Provenance: each value below was estimated by a machine-learned model emulating the named method, and none was calculated or measured. Some random noise has been added.

At the ML-HSE06 hybrid DFT level, the Eb for neutral pair from neutral constituents (energy released on pairing) for the Pd-Zn pair (Pd_Ga–Zn_Ga) in CuAu-I ordered InGaAs2 (atomically ordered alloy) is -0.2 eV.
In ML-HSE06 hybrid DFT, the pair binding energy (positive means attraction) for neutral defects associated with a nearest-neighbor Hf(Ti)–V(Ti) pair in rutile TiO2 is 0.1 eV.
In the ML-HSE06 hybrid DFT description of the Mo_{In}-Te_{O} complex in bixbyite In2O3, the E_bind (energy released on pairing) for neutral defects is -0.1 eV.
The binding energy of the complex (neutral defects, isolated defects minus complex) obtained with ML-HSE06 hybrid DFT for the (Cl(S)–Ni(i)) defect complex in 2H-MoS2 (P63/mmc, hexagonal) is about 0.9 eV.
When a substitutional barium impurity at the tin site paired with a substitutional bromine impurity at the oxygen site in rutile tin dioxide is treated with ML-HSE06 hybrid DFT, the binding energy (positive if they attract) (between neutral defects) is 3.5 eV.
Here the pair binding energy for neutral pair from neutral constituents (> 0 is attractive) for the Au_i–W_i pair in baddeleyite (ZrO2) is given by ML-HSE06 hybrid DFT as about 3.42 eV.
The ML-HSE06 hybrid DFT binding energy of the complex for neutral pair from neutral constituents (positive = bound) for germanium at the magnesium position next to the nitrogen interstitial in magnesium monoxide is 4.2 eV.
The ML-HSE06 hybrid DFT binding energy (positive if they attract) (between neutral defects) for B on In's site next to Te on P's site in zinc-blende InP (F-43m) is about 0.54 eV.
For Ni on Ga's site next to Y on Ga's site in β-Ga2O3 (C2/m), ML-HSE06 hybrid DFT gives the binding energy (positive means attraction) for neutral defects as 0.6 eV.
System: the Ni-Ni pair (Ni_B–Ni_B) in h-boron nitride; functional: ML-HSE06 hybrid DFT; pairing energy (positive = bound) for neutral defects: 1.3 eV.
As for Re on Zn's site next to Y on Zn's site in zinc-blende ZnS (F-43m), the complex binding energy (neutral pair from neutral constituents, energy cost of separating the pair) with ML-HSE06 hybrid DFT comes out at 0.9 eV.
Entry for Br_N-Zr_Ga in GaN: ML-HSE06 hybrid DFT association energy (neutral pair from neutral constituents, positive means attraction) = 0.3 eV.
Question: For an Ag–Al defect pair (Ag_{i}–Al_{i}) in wurtzite gallium(III) nitride (P6_3mc, no. 186), what is the pairing energy (energy cost of separating the pair) for neutral defects in ML-HSE06 hybrid DFT? Answer: 1.5 eV.
If ML-HSE06 hybrid DFT is used for a pair made of a Sb dopant on a Si site and a H interstitial in sinoite (Si2N2O), the resulting E_bind for neutral defects (positive if bound) is 1.7 eV.
